Surrogate-model predictions

When an Ir$_{2}$Si(001)/BaCu$_{2}$S$_{2}$(100) junction is calculated with ML-r²SCAN+rVV10 (remark: this method failed a lab check: work of separation), the work of separation is 2.32 J/m².